Estimates, from a fitted model

For each compound: ML-estimated formation enthalpy [eV/atom]; ML-estimated polycrystalline shear modulus [GPa]; ML-estimated thermal conductivity k [W/mK]
RbFeCr2O8 [C2/m] -1.80 19 2.46
LuPt -1.18 43 40.4
Na3Se -0.93 13 17.2
Cs2SnBr5Cl -1.55 5.8 0.52
RbH4IBr4 -0.70 3.9 0.62
NiPt3 -0.05 80 61
Gd2SO6 -3.02 48 3.27
Sc2VO6 [C2/m] -3.22 54 5.1
La2Bi3 -0.98 24 7.3
Y2Zn6Fe3P9 -0.65 54 2.73
Rb2HfBr6 -1.93 7.2 0.60
Na6Sr2CrCo3O12 -1.93 29 2.18
K2LaAgBr6 -1.83 7.8 0.379
Cd3Bi3PBr9Cl3 -0.81 8 0.356
Pr3Bi2Rh3O12 -2.15 58 1.87
Zr2Sb -0.81 41 10.3